ML-r²SCAN+rVV10 gives SnSrBaSe₄ (Pnn2) a me* of 0.58 m₀. ML-r²SCAN+rVV10 gives amorphous La66Y34 oxynitride with 29% N (remark: a learned potential made the glass) a Young's modulus of 76 GPa. ML-r²SCAN predicts that amorphous Sc53Si47 oxynitride with 39% N (remark: a learned potential made the glass) has an energy of formation per atom of -2.52 eV per atom. ML-r²SCAN predicts that HfSn/a-HfO₂, interfacial oxygen 7 nm⁻² (remark: a learned potential made the glass) has an unrelaxed W_sep of 3.46 J/m². ML-r²SCAN gives the Ag(Se) alloy at 750 K a ΔG_seg (bulk → GB) of -0.31 eV. ML-r²SCAN with HSE06 band edges predicts that a C-on-Pt antisite defect (C_Pt) in C₁₈H₂₀N₈O₂Pt (P1̄) (growth conditions giving the lowest defect formation energy) (remark: further charges may be stable) has a ΔHf (EF = E_VBM + Eg/2) of 1.32 eV. ML-r²SCAN predicts that Zr₄Ba₄CsN₈F (I4/mmm) has a predicted band gap Eg of 1.17 eV. ML-r²SCAN predicts that crystalline Hf3ScN4 on amorphous ZrO2 (remark: a learned potential made the glass) has an unrelaxed W_sep of 2.92 J/m². ML-HSE predicts that ZnPr₃Rb₂H₁₃ (P4₂nm) (remark: 4f levels left out) has a predicted band gap Eg of 2.43 eV. ML-r²SCAN gives Nb₄Li₃O₁₂ (P1) (remark: without LO-TO splitting) a maximum zone-center phonon frequency (no LO-TO splitting) of 912 cm-1. ML-r²SCAN predicts that a (011) slab of Cu₂In₂Al₃ScO₁₁ (Cmcm) (from the bulk band edges) has an ionization energy of 6.12 eV. ML-r²SCAN+rVV10 gives C₂H₆Br₃RbSe (Pnma) a heat of formation of -0.45 eV per atom. ML-r²SCAN gives ThLiSb₂ (F4̄3m) a heat of formation of -0.83 eV per atom. ML-r²SCAN+rVV10 predicts that cadmium indium selenide (I4̄2m) has a static εr of 10.3. ML-r²SCAN predicts that a neutral Si vacancy defect (v_Si) in SrGa₆Si₉Ir₆ (P4̄m2) (Si-rich conditions) has a formation energy of 0.87 eV. ML-r²SCAN gives Cu₂Mn₇Ca₂₁Si₈S₂₄ (P2₁) a predicted band gap Eg of 0.43 eV. ML-HSE06 with spin–orbit coupling gives GaP₁₋ₓSbₓ (x = 0.6875)/InₓAl₁₋ₓAs (x = 0.875) grown on In₀.₆₂₅Al₀.₃₇₅As(001) (remark: this method failed a lab check) a conduction band step from the first layer to the second layer of -0.65 eV. ML-r²SCAN gives Zn₃SbP₄O₁₆ (Pm) a hole mass of 2.86 m₀. ML-r²SCAN predicts that GaNaRb₂H₆ (P31c) has a me* of 0.49 m₀. ML-r²SCAN gives a (505̄2) slab of MoV₃N₄ (P6̄m2) a surface energy σ of 3.03 J/m². ML-r²SCAN+rVV10 gives a (0001) slab of Pt₆Cs (P3̄m1) a work function φ of 1.89 eV. ML-r²SCAN predicts that Bi₂NiNb₄ (I4/mcm) has a heat of formation of -0.09 eV per atom. ML-r²SCAN gives GaSb(001) with an AuSn overlayer an interfacial energy per unit area (γ_int) of 0.50 J/m². ML-GGA-PBEsol predicts that a (101̄7) slab of Co₅Ti₄Ca (R3̄m) has a surface energy σ of 1.85 J/m².